{"compound": "Cu2Mg2O3 (010)", "space_group": "Pbca, #61", "system": "from the bulk band edges", "method": "ML-DFT-r2SCAN", "ionization energy [eV]": 3.97}